compound & symmetry & method & remark & highest-frequency Γ mode without LO–TO splitting [1/cm] \\
\hline
CoFe$_{4}$H$_{10}$S$_{2}$O$_{8}$ & P$\bar{1}$ & ML-r²SCAN+U+rVV10 & without LO-TO splitting & 3775 \\